{"compound": "lanthanum tantalate (100) with a zirconium disilicide (010) overlayer", "method": "ML-r²SCAN+rVV10", "remark": "this method failed a lab check", "work per unit area to separate the interface into two free surfaces [J/m2]": 1.53}
{"compound": "Mo3Al2C(110) with a lead(111) overlayer", "method": "ML-r²SCAN+rVV10", "remark": "this method failed a lab check", "work per unit area to separate the interface into two free surfaces [J/m2]": 2.05}
{"compound": "ScPt(111) with a La3TaO7(100) overlayer", "method": "ML-r²SCAN+rVV10", "remark": "this method failed a lab check", "work per unit area to separate the interface into two free surfaces [J/m2]": 2.03}
{"compound": "Fm-3m HfN(100) on Fm-3m Fe3Si(110)", "method": "ML-r²SCAN+rVV10", "remark": "this method failed a lab check", "work per unit area to separate the interface into two free surfaces [J/m2]": 2.81}
{"compound": "Hf2N2S(0001) with a magnesium bismuthate (100) overlayer", "method": "ML-r²SCAN+rVV10", "remark": "this method failed a lab check", "work per unit area to separate the interface into two free surfaces [J/m2]": 2.11}
{"compound": "P21/m MoTe2(001) on I-42d MgSiAs2(100)", "method": "ML-r²SCAN+rVV10", "remark": "this method failed a lab check", "work per unit area to separate the interface into two free surfaces [J/m2]": 0.31}
{"compound": "Pm-3m CsCl(110) on Pm-3m SrTiO3(110)", "method": "ML-r²SCAN+rVV10", "remark": "this method failed a lab check", "work per unit area to separate the interface into two free surfaces [J/m2]": 0.53}
{"compound": "zirconium carbide (100) with a rhombohedral lanthanum aluminate (0001) overlayer", "method": "ML-r²SCAN+rVV10", "remark": "this method failed a lab check", "work per unit area to separate the interface into two free surfaces [J/m2]": 1.19}
{"compound": "Pt5Se4(001) with a titanium disilicide (010) (Cmcm) overlayer", "method": "ML-r²SCAN+rVV10", "remark": "this method failed a lab check", "work per unit area to separate the interface into two free surfaces [J/m2]": 2.13}
{"compound": "zinc telluride (110) with a nickel antimonide (10-10) overlayer", "method": "ML-r²SCAN+rVV10", "remark": "this method failed a lab check", "work per unit area to separate the interface into two free surfaces [J/m2]": 0.49}
{"compound": "MgMoN2(10-12) with a potassium sulfide (111) overlayer", "method": "ML-r²SCAN+rVV10", "remark": "this method failed a lab check", "work per unit area to separate the interface into two free surfaces [J/m2]": 0.62}
{"compound": "AgCu2PS4(110) with a zinc telluride (110) overlayer", "method": "ML-r²SCAN+rVV10", "remark": "this method failed a lab check", "work per unit area to separate the interface into two free surfaces [J/m2]": 0.32}
{"compound": "F-43m ZnS(110) on P2/c InTaO4(010)", "method": "ML-r²SCAN+rVV10", "remark": "this method failed a lab check", "work per unit area to separate the interface into two free surfaces [J/m2]": 0.84}
{"compound": "yttrium oxyorthogermanate (20-1) with an indium disilicate (110) overlayer", "method": "ML-r²SCAN+rVV10", "remark": "this method failed a lab check", "work per unit area to separate the interface into two free surfaces [J/m2]": 1.49}
{"compound": "Fm-3m CrN(100) on P-3m1 SrMg2Sb2(0001)", "method": "ML-r²SCAN+rVV10", "remark": "this method failed a lab check", "work per unit area to separate the interface into two free surfaces [J/m2]": 1.05}
{"compound": "V3Sb(110) with a tantalum(110) overlayer, coincidence cell 2", "method": "ML-r²SCAN+rVV10", "remark": "this method failed a lab check", "work per unit area to separate the interface into two free surfaces [J/m2]": 5.06}
{"compound": "PZT 50/50 (110) [perovskite (100)] with a Ti2InN(0001) overlayer", "method": "ML-r²SCAN+rVV10", "remark": "this method failed a lab check", "work per unit area to separate the interface into two free surfaces [J/m2]": 3.01}
{"compound": "silicon carbide (110) (F-43m) with a thulium oxide (110) overlayer", "method": "ML-r²SCAN+rVV10", "remark": "this method failed a lab check", "work per unit area to separate the interface into two free surfaces [J/m2]": 2.01}
{"compound": "zinc oxide (0001)A with a Mo5Ge3(100) overlayer, coincidence cell 2", "method": "ML-r²SCAN+rVV10", "remark": "this method failed a lab check", "work per unit area to separate the interface into two free surfaces [J/m2]": 2.53}
{"compound": "P-3m1 MgI2(0001) on I41md NbP(103)", "method": "ML-r²SCAN+rVV10", "remark": "this method failed a lab check", "work per unit area to separate the interface into two free surfaces [J/m2]": 0.28}
{"compound": "Pm-3m CoAl(100) on Pnnm FeP2(010)", "method": "ML-r²SCAN+rVV10", "remark": "this method failed a lab check", "work per unit area to separate the interface into two free surfaces [J/m2]": 4.48}
{"compound": "copper(111) with a triiron aluminide (111) overlayer", "method": "ML-r²SCAN+rVV10", "remark": "this method failed a lab check", "work per unit area to separate the interface into two free surfaces [J/m2]": 3.30}
{"compound": "calcium titanate (001) with a rubidium iodide (110) overlayer", "method": "ML-r²SCAN+rVV10", "remark": "this method failed a lab check", "work per unit area to separate the interface into two free surfaces [J/m2]": 0.41}
{"compound": "strontium titanate (100) with a zinc oxide (11-20) overlayer, coincidence cell 2", "method": "ML-r²SCAN+rVV10", "remark": "this method failed a lab check", "work per unit area to separate the interface into two free surfaces [J/m2]": 2.07}